Learned estimates of DFT results for materials that may not exist (not simulated directly)

ML-r2SCAN+rVV10 on a learned potential's paths run on As1 B1 Si1 (Imm2), migration of the As interstitial, path: the easiest finished: migration barrier E_m = 0.60 eV
ML-r2SCAN+rVV10 run on MoPt8 (Pmm2) finished: predicted VBM–CBM gap = 0.00 eV
ML-r2SCAN+rVV10 run on Cr1 Te4 Ti1 V1 (Cm) finished: shear elastic modulus = 34.6 GPa
ML-r²SCAN run on copper disulfide–aluminum phosphide (001) interface finished: interface energy per unit area = -0.06 J m⁻²
ML-r²SCAN run on In3 Ti3 Zr2 (P-62m) finished: bulk modulus B_0 = 101 GPa
ML-r2SCAN+rVV10 run on Bi11Ge21Se68 glass (remark: a learned potential made the glass) finished: gravimetric density = 4.62 g/cm3
ML-r2SCAN+U+rVV10 run on Br4 Cl2 K2 W1 (C2/m) finished: hole mass = 3.3 mₑ
ML-r²SCAN run on Nb (Im-3m), dilute Ru dopant finished: solution energy relative to the elemental solute = -1.14 eV
ML-r²SCAN run on Ag1 Ga1(001) surface (P4mm) finished: WF = 4.24 eV
ML-r2SCAN with HSE06's shift run on Ge34S17Sb49 glass (remark: a learned potential made the glass; this method failed a lab check) finished: predicted Tauc optical gap = 0.27 eV
ML-r²SCAN run on Ga1 Ni1 Te25 V3 Zr9 (P2/m) finished: intrinsic resistivity at 300 K = 177 μΩ·cm
ML-r2SCAN+D4 run on Ge2 Te8 U1 Zr1 (P-1) finished: predicted VBM–CBM gap = 0.27 eV